Surrogate-model predictions

We ran ML-estimated r²SCAN+rVV10 on hexagonal Ti<sub>2</sub>AlC(0001) with a L12 ThRh<sub>3</sub>(111) overlayer and found that its work per unit area to separate the interface into two free surfaces is 4.49 J/m².
When rhombohedral bismuth(0001) with a cubic LuMg(111) overlayer is calculated with ML-estimated r²SCAN+rVV10, the work per unit area to separate the interface into two free surfaces is 2.05 J/m².
We ran ML-estimated r²SCAN+rVV10 on mullite-type Bi<sub>2</sub>Al<sub>4</sub>O<sub>9</sub>(100) with a cubic trivanadium silicide (110) overlayer (remark: this method failed a lab check: work of separation) and found that its work per unit area to separate the interface into two free surfaces is 2.32 J/m².
When tetragonal iron trigallide (101) with a cubic tantalum nitride (100) overlayer is calculated with ML-estimated r²SCAN+rVV10 (remark: this method failed a lab check: work of separation), the work per unit area to separate the interface into two free surfaces is 2.24 J/m².
When P4/mmm CoPt(101) on P6/mmm NbAu2(10-10) is calculated with ML-estimated r²SCAN+rVV10, the work per unit area to separate the interface into two free surfaces is 4.99 J/m².
We ran ML-estimated r²SCAN+rVV10 on trigonal titanium disulfide (0001) with a fcc gold(100) overlayer (remark: this method failed a lab check: work of separation) and found that its work per unit area to separate the interface into two free surfaces is 1.11 J/m².
When fcc thorium(100) with a δ-Ni<sub>2</sub>Si(101) overlayer is calculated with ML-estimated r²SCAN+rVV10, the work per unit area to separate the interface into two free surfaces is 3.45 J/m².
When monoclinic niobium pentoxide (111) with a tetragonal tellurium dioxide (110) overlayer is calculated with ML-estimated r²SCAN+rVV10, the work per unit area to separate the interface into two free surfaces is 0.9 J/m².
We ran ML-estimated r²SCAN+rVV10 on cadmium(0001) on a Pt-terminated delafossite-structured PtCoO<sub>2</sub>(0001) substrate (remark: this method has passed no lab check, and failed one on pairs that react) and found that its reversible work per unit area to separate the interface into two free surfaces is 3.38 J/m².
We ran ML-estimated r²SCAN+rVV10 on P63/mmc MnSb(10-10) on Pmc21 InGaN2(100) [wurtzite (11-20)] (remark: this method failed a lab check: work of separation) and found that its work per unit area to separate the interface into two free surfaces is 1.49 J/m².
When orthorhombic copper monotelluride (001) with a tetragonal Nb<sub>4</sub>O<sub>5</sub>(201) overlayer is calculated with ML-estimated r²SCAN+rVV10, the work per unit area to separate the interface into two free surfaces is 0.86 J/m².
We ran ML-estimated r²SCAN+rVV10 on monoclinic niobium pentoxide (001) with a γ′-Cu<sub>3</sub>Al(100) overlayer (remark: this method failed a lab check: work of separation) and found that its work per unit area to separate the interface into two free surfaces is 1.09 J/m².
We ran ML-estimated r²SCAN+rVV10 on rhombohedral indium monoselenide (0001) with a hexagonal sodium antimonide (0001) overlayer and found that its work per unit area to separate the interface into two free surfaces is 0.35 J/m².
We ran ML-estimated r²SCAN+rVV10 on P6222 NbSi2(0001) on R-3m Cs2O(0001) (remark: this method failed a lab check: work of separation) and found that its work per unit area to separate the interface into two free surfaces is 0.51 J/m².
We ran ML-estimated r²SCAN+rVV10 on tetragonal titanium trialuminide (112) with a trigonal Co<sub>2</sub>AlSi<sub>2</sub>(01-11) overlayer and found that its work per unit area to separate the interface into two free surfaces is 2.86 J/m².
We ran ML-estimated r²SCAN+rVV10 on orthorhombic thorium disulfide (100) with a tetragonal barium titanate (100) overlayer and found that its work per unit area to separate the interface into two free surfaces is 0.57 J/m².